# Properties predicted by machine learning (not first-principles results)

Task: estimate the ML-r²SCAN+rVV10 with HSE06 band edges result for a cubic Li3Sb (111)/cubic CuI (110) heterostructure.
Answer: conduction offset (film less substrate) 0.0 eV

Task: estimate the ML-r²SCAN+rVV10 with HSE06 band edges result for a rhombohedral NaScO2 (10-14)/cubic CdF2 (110) heterostructure.
Answer: conduction offset (film less substrate) 3.2 eV